# Surrogate-model predictions for real and hypothetical materials (not simulated directly)

With ML-HSE, we obtain for MgNiFeGaO5 (Cm, no. 8) a predicted min. direct gap of 3.1 eV.
Calculations on CsGaAl2Br8 (R-3, no. 148) with ML-r2SCAN+rVV10 yield a predicted min. direct gap of 4.2 eV.
Calculations on HgAu2SiTeSe3 (Cm, no. 8) with ML-HSE yield a predicted min. direct gap of 0.8 eV.
Calculations on TlUF4 (P3, no. 143) with ML-r2SCAN+U yield a predicted min. direct gap of 1.3 eV.
With ML-HSE, we obtain for K2NaRh3F12 (R-3m) a predicted min. direct gap of 3.4 eV.
Calculations on Sc2ReO5 (I4/m, no. 87) with ML-HSE yield a predicted min. direct gap of 2.0 eV.
Calculations on P28H34As4O2 (P-1) with ML-r2SCAN+rVV10 yield a predicted min. direct gap of 2.2 eV.
With ML-HSE, we obtain for Ag2InTmO4 (P-3m1) (remark: 4f levels left out) a predicted min. direct gap of 3.0 eV.